Learned estimates of DFT results.

With ML-r2SCAN, we obtain for Pt$_{6}$Ag$_{3}$Ni$_{4}$Re$_{2}$Li$_{4}$ (R$\bar{3}$m) an estimated electronic band gap of 0.00 eV.
With ML-r2SCAN, we obtain for a-Al$_{2}$O$_{3}$ covered by Ru$_{3}$Mn (remark: a learned potential made the glass) an unrelaxed work of separation of 1.63 J/m².
Calculations on a chromium vacancy in CrBa$_{2}$N$_{3}$ (P$\bar{1}$) with ML-HSE06 (remark: further charges may be stable) yield a (+1/0) charge transition level above the VBM of 1.09 eV.
Calculations on Si$_{0.84}$Zn$_{0.16}$O$_{0.845}$N$_{0.664}$ glass with ML-r2SCAN with HSE06's shift (remark: a learned potential made the glass; this method failed a lab check) yield an estimated E$_{g}$ (Tauc) of 4.55 eV.